amorphous Al47Ta37Ti10Si6 oxide by ML-r²SCAN (remark: a learned potential made the glass) → energy of formation -3.02 eV per atom
amorphous Si0.41Sr0.3Al0.29O1.55 by ML-r²SCAN (remark: a learned potential made the glass) → energy of formation -3.15 eV per atom